# Neural-network predictions for real and hypothetical materials

SrCd₂Se₃ (Immm) by ML-r2SCAN and r2SCAN+rVV10 => static k value 26.1
SrZnFeF₇ (P2₁/c) by ML-r2SCAN+U and HSE06 => static k value 9.3
PbMnInBr5 (C2/c) by ML-r2SCAN+U+rVV10 and HSE06 => static k value 12.9
CuSi₅Te₈ (C2) by ML-r2SCAN and r2SCAN+rVV10 => static k value 11.0
Ba₃NaZnAsO₇ (P1̄) by ML-r2SCAN => static k value 16.3
Rb₂PbBr₆ (Fm3̄m) by ML-r2SCAN and r2SCAN+rVV10 => static k value 8.4
Ac₈TiGeO₁₆ (P1) by ML-r2SCAN => static k value 17.6
HfTi2Se6 (P-31m) by ML-r2SCAN and r2SCAN+rVV10 => static k value 72
MgCl₂ (P1) by ML-r2SCAN and r2SCAN+rVV10 => static k value 5.27
Ag₂Ga₂TeO₃ (C2) by ML-r2SCAN and r2SCAN+rVV10 => static k value 11.5
CdZn₂S₃ (Cmc2₁) by ML-B3LYP => static k value 8.4
C₆H₂₄F₆N₂O₂Sn (C2/m) by ML-r2SCAN and r2SCAN+rVV10 => static k value 4.29
Li₃Sc₄AgS₈ (P1) by ML-r2SCAN => static k value 23.1
Ag₂V₄O₁₁ (Cc) by ML-r2SCAN => static k value 46.3
CoAgBiF₁₀ (I4̄m2) by ML-r2SCAN+U+rVV10 and HSE06 => static k value 8.3
CsRb₃Mg₂NpI₁₁ (P2₁) by ML-r2SCAN and r2SCAN+rVV10 => static k value 7.1
KAgCu₆Se₄ (R3̄m) by ML-r2SCAN+rVV10 => static k value 10.7
Ti₃MnAl₆TlBr₂₇ (P2₁/c) by ML-r2SCAN+U+rVV10 and PBEsol+U => static k value 6.6
Na2LaAlS4 (I-42m) by ML-r2SCAN and r2SCAN+rVV10 => static k value 13.9
K3Na3H2O4 (Pmn21) by ML-r2SCAN => static k value 8.0
Os2Ge3 (P-4c2) by ML-r2SCAN => static k value 70
Cd₂Zn₂Te₃S (C2) by ML-HSEsol => static k value 9.9
CaAl(BO₃)F₂ (P6̄2c) by ML-r2SCAN => static k value 9.2
Mn8Zn3PbSe12 (P-1) by ML-HSEsol => static k value 15.1